Rough figures, taken from calculations and perturbed at random

Al2O3, -2 state of the Sn_Al-V_Al pair, θ-phase
functional: approximate r2SCAN
remark: The r2SCAN search in the smaller supercell gave a path whose top lies 0.3 eV above this path's highest saddle in that same cell
rate-limiting migration barrier (along [0 1 0]): 2.73 eV